formula & space group & system & functional & remark & result \\
\hline
amorphous 35.9Ga$_{2}$O$_{3}$-16.8In$_{2}$O$_{3}$-33.6SnO$_{2}$-13.7TeO$_{2}$ (mol%) & - & - & ML-r2SCAN+rVV10 & a learned potential made the glass & modulus of elasticity in tension 111 GPa \\
GeO$_{2}$ (germanium dioxide) & P4$_{2}$/mnm & substitutional nitrogen impurity at the oxygen site & ML-hybrid DFT (HSE06) & further charges may be stable & (+1/0) thermodynamic transition level above the valence band edge 0.15 eV \\